# Neural-network predictions

At the ML-r2SCAN level, Na2HgSnSe4 (space group I-42m) shows an orientation-averaged linear expansion coefficient α(300 K) of 22.6 ppm/K.
At the ML-r2SCAN, quasi-harmonic to first order level, MnGaV2O8 (space group P-1) shows a direction-averaged linear expansion coefficient α_L(300 K) computed with the r2SCAN functional of 6.8 ppm/K.
At the ML-r2SCAN, quasi-harmonic to first order level, YMnPO6 (space group P312) shows a direction-averaged linear expansion coefficient α_L(300 K) computed with the r2SCAN functional of 4.4 ppm/K.
At the ML-r2SCAN, quasi-harmonic to first order level, Fe4PO9 (space group C2/c) shows a direction-averaged linear expansion coefficient α_L(300 K) computed with the r2SCAN functional of 6.0 ppm/K.
At the ML-r2SCAN level, LiMg2AlS4 (space group I-42m) shows an orientation-averaged linear expansion coefficient α(300 K) of 6.9 ppm/K.
According to ML-r2SCAN, quasi-harmonic to first order, Th5Mn2B10Mo3 (space group I4mm) has a direction-averaged linear expansion coefficient α_L(300 K) computed with the r2SCAN functional of 6.9 ppm/K.
At the ML-r2SCAN level, Ti2AlC (space group P63/mmc) shows an orientation-averaged linear expansion coefficient α(300 K) of 6.8 ppm/K.
According to ML-r2SCAN, quasi-harmonic to first order, LaSc2Al6In3S18 (space group P-1) has a direction-averaged linear expansion coefficient α_L(300 K) computed with the r2SCAN functional of 7.3 ppm/K.
According to ML-r2SCAN, Mg2TaN3 (space group Cmc21) has an orientation-averaged linear expansion coefficient α(300 K) of 4.7 ppm/K.
According to ML-r2SCAN, YMn2O4 (space group I41/a) has an orientation-averaged linear expansion coefficient α(300 K) of 7.4 ppm/K.
At the ML-r2SCAN+rVV10 level, Pu3Se4 (space group R-3m) shows an orientation-averaged linear expansion coefficient α(300 K) of 12.6 ppm/K.
At the ML-r2SCAN, quasi-harmonic to first order level, Ca2In21RuW7O47 (space group P4mm) shows a direction-averaged linear expansion coefficient α_L(300 K) computed with the r2SCAN functional of 5.1 ppm/K.
At the ML-r2SCAN, quasi-harmonic to first order level, RhLuO3 (space group P6322) shows a direction-averaged linear expansion coefficient α_L(300 K) computed with the r2SCAN functional of 5.7 ppm/K.
According to ML-r2SCAN, Hf3AgPdPt2O9 (space group I-42m) has an orientation-averaged linear expansion coefficient α(300 K) of 5.5 ppm/K.
According to ML-r2SCAN, quasi-harmonic to first order, Sr3Cu24Ni5Pd3 (space group I-43m) has a direction-averaged linear expansion coefficient α_L(300 K) computed with the r2SCAN functional of 14.7 ppm/K.
At the ML-r2SCAN+rVV10, quasi-harmonic to first order level, La2CrZn10 (space group I4/mmm) shows a direction-averaged linear expansion coefficient α_L(300 K) computed with the r2SCAN functional of 16.8 ppm/K.
According to ML-r2SCAN, quasi-harmonic to first order, Pd3Sb (space group I4/mmm) has a direction-averaged linear expansion coefficient α_L(300 K) computed with the r2SCAN functional of 15.2 ppm/K.
At the ML-r2SCAN level, LuOs3B2 (space group P6/mmm) shows an orientation-averaged linear expansion coefficient α(300 K) of 6.9 ppm/K.
At the ML-r2SCAN+rVV10, quasi-harmonic to first order level, Ba3TiTe5 (space group P-1) shows a direction-averaged linear expansion coefficient α_L(300 K) computed with the r2SCAN functional of 18.7 ppm/K.
According to ML-r2SCAN, TaMoSi (space group Pnma) has an orientation-averaged linear expansion coefficient α(300 K) of 6.2 ppm/K.
According to ML-r2SCAN, AuPt3 (space group Pm-3m) has an orientation-averaged linear expansion coefficient α(300 K) of 11.0 ppm/K.
At the ML-r2SCAN+rVV10 level, ScBi3O6 (space group R-3m) shows an orientation-averaged linear expansion coefficient α(300 K) of 9.2 ppm/K.
According to ML-r2SCAN, quasi-harmonic to first order, Zn2GeSnP4 (space group I-4) has a direction-averaged linear expansion coefficient α_L(300 K) computed with the r2SCAN functional of 6.2 ppm/K.
According to ML-r2SCAN+rVV10, Ga3As2P (space group P1) has an orientation-averaged linear expansion coefficient α(300 K) of 5.9 ppm/K.
At the ML-r2SCAN, quasi-harmonic to first order level, LaAgO2 (space group R-3m) shows a direction-averaged linear expansion coefficient α_L(300 K) computed with the r2SCAN functional of 2.7 ppm/K.
According to ML-r2SCAN, quasi-harmonic to first order, La12MnSi6Ni2Ge4 (space group Pca21) has a direction-averaged linear expansion coefficient α_L(300 K) computed with the r2SCAN functional of 11.0 ppm/K.
According to ML-r2SCAN, quasi-harmonic to first order, Sc2Cu2O5 (space group Pna21) has a direction-averaged linear expansion coefficient α_L(300 K) computed with the r2SCAN functional of 7.3 ppm/K.
According to ML-r2SCAN, quasi-harmonic to first order, Ti3B4N (space group R-3m) has a direction-averaged linear expansion coefficient α_L(300 K) computed with the r2SCAN functional of 5.7 ppm/K.
At the ML-r2SCAN level, Sc15CrC8 (space group P3m1) shows an orientation-averaged linear expansion coefficient α(300 K) of 7.7 ppm/K.
According to ML-r2SCAN, quasi-harmonic to first order, LaCo2Zn3 (space group P6/mmm) has a direction-averaged linear expansion coefficient α_L(300 K) computed with the r2SCAN functional of 14.9 ppm/K.
According to ML-r2SCAN, quasi-harmonic to first order, Sn4SbPIr2Rh2 (space group P-1) has a direction-averaged linear expansion coefficient α_L(300 K) computed with the r2SCAN functional of 8.8 ppm/K.
At the ML-r2SCAN, quasi-harmonic to first order level, VYHf2 (space group R-3m) shows a direction-averaged linear expansion coefficient α_L(300 K) computed with the r2SCAN functional of 8.2 ppm/K.